Surrogate-model predictions

film of Pm-3m NbO(110) on P42/mnm TiO2(110) by surrogate r2SCAN+rVV10 (remark: this method failed a lab check: work of separation) -> work of separation per unit area 1.66 J/m^2
film of Fm-3m Cu(100) on R-3m Ba3As2O8(01-15) by surrogate r2SCAN+rVV10 (remark: this method failed a lab check: work of separation) -> work of separation per unit area 0.87 J/m^2
film of Pnma Nb2C(100) on P63/mmc Ru2B3(10-10) by surrogate r2SCAN+rVV10 -> work of separation per unit area 3.98 J/m^2
film of P42/mnm SnO2(100) on Pnma Ca2Si(001) by surrogate r2SCAN+rVV10 -> work of separation per unit area 2.23 J/m^2
film of I4/mmm MoSi2(110) on Cmcm ScSi(010) by surrogate r2SCAN+rVV10 -> work of separation per unit area 2.8 J/m^2
film of I4/mmm In(110) on Cc Cu2SnS3(010) by surrogate r2SCAN+rVV10 (remark: this method failed a lab check: work of separation) -> work of separation per unit area 0.99 J/m^2
Fm-3m Pt(110) on Pnma BaH2(001) by surrogate r2SCAN+rVV10 (remark: this method failed a lab check: work of separation) -> work of separation per unit area 2.47 J/m^2
R-3m Bi(01-12) on P6/mmm VB2(10-12) by surrogate r2SCAN+rVV10 -> work of separation per unit area 2.26 J/m^2
film of P6/mmm LaGa2(10-12) on Fd-3m Ti2C(100) by surrogate r2SCAN+rVV10 -> work of separation per unit area 2.45 J/m^2
I4/mmm VNi3(001) on P-3m1 Rb2PtC2(10-10) by surrogate r2SCAN+rVV10 (remark: this method failed a lab check: work of separation) -> work of separation per unit area 0.58 J/m^2
film of Fm-3m ScS(100) on P43212 ZnP2(001) by surrogate r2SCAN+rVV10 (remark: this method failed a lab check: work of separation) -> work of separation per unit area 0.65 J/m^2
film of Fm-3m Cu(111) on R-3m RbHoSe2(0001) by surrogate r2SCAN+rVV10 (remark: this method failed a lab check: work of separation) -> work of separation per unit area 0.34 J/m^2
film of P63/mmc Os(10-10) on P4/mbm YB4(100) by surrogate r2SCAN+rVV10 -> work of separation per unit area 3.29 J/m^2
film of F-43m AlP(100) on P2/c Lu2WO6(100) by surrogate r2SCAN+rVV10 -> work of separation per unit area 1.7 J/m^2
film of P63/mmc Ti2AlN(0001) on Pm-3m Ti3InN(100) by surrogate r2SCAN+rVV10 -> work of separation per unit area 3.96 J/m^2
P4/mbm Hf3Si2(111) on P-3m1 Pr2O2S(01-11) by surrogate r2SCAN+rVV10 (remark: this method failed a lab check: work of separation) -> work of separation per unit area 1.7 J/m^2
film of P4/mmm CuAu(001) on Fddd TiSi2(010) by surrogate r2SCAN+rVV10 -> work of separation per unit area 3.24 J/m^2
film of R32 Ni3S2(01-12) on Pm-3m PrCd(100) by surrogate r2SCAN+rVV10 -> work of separation per unit area 3.41 J/m^2
NiAl(110) coating on Hf-terminated HfB2(0001) by surrogate r2SCAN+rVV10 (remark: this method has passed no lab check, and failed one on pairs that react) -> interface separation energy 4.19 J/m^2
film of Fm-3m Na2Te(110) on Pnma BaI2(100) by surrogate r2SCAN+rVV10 -> work of separation per unit area 0.32 J/m^2
P-31m BaSb2O6(11-20) on Pnnm FeSe2(001) by surrogate r2SCAN+rVV10 -> work of separation per unit area 1.32 J/m^2
Pm-3m Cu3Au(111) on Fm-3m BaF2(111) by surrogate r2SCAN+rVV10 (remark: this method failed a lab check: work of separation) -> work of separation per unit area 0.47 J/m^2
film of P6222 NbGe2(0001) on Im-3m W(110) by surrogate r2SCAN+rVV10 -> work of separation per unit area 4.47 J/m^2
Pm-3m BaZrO3(110) on R-3c Ba3W2O9(01-12) by surrogate r2SCAN+rVV10 -> work of separation per unit area 1.32 J/m^2
film of P4/mmm Ba2Nb5O9(001) on Cmcm Sr3Sn2O7(100) by surrogate r2SCAN+rVV10 (remark: this method failed a lab check: work of separation) -> work of separation per unit area 2.42 J/m^2
film of Fm-3m La(100) on C2/m Al2O3(100) by surrogate r2SCAN+rVV10 (remark: this method failed a lab check: work of separation) -> work of separation per unit area 0.67 J/m^2
film of P21/m MoTe2(001) on Pnma SnS(100) by surrogate r2SCAN+rVV10 (remark: this method failed a lab check: work of separation) -> work of separation per unit area 0.35 J/m^2
film of C2/m Ni3Sn4(100) on P-3m1 Ge2As2Te5(0001) by surrogate r2SCAN+rVV10 (remark: this method failed a lab check: work of separation) -> work of separation per unit area 1.24 J/m^2
film of P4/mmm NbIr(101) on P-6m2 LiPd(0001) by surrogate r2SCAN+rVV10 -> work of separation per unit area 3.85 J/m^2
film of Cmcm CaAg(001) on P42/mnm RuIn3(101) by surrogate r2SCAN+rVV10 (remark: this method failed a lab check: work of separation) -> work of separation per unit area 1.78 J/m^2
film of I41/amd TbAsO4(100) on I-42d CuGaSe2(110) by surrogate r2SCAN+rVV10 -> work of separation per unit area 0.54 J/m^2
film of Fm-3m Cu(111) on I4/mmm TiAl3(101) by surrogate r2SCAN+rVV10 -> work of separation per unit area 3.33 J/m^2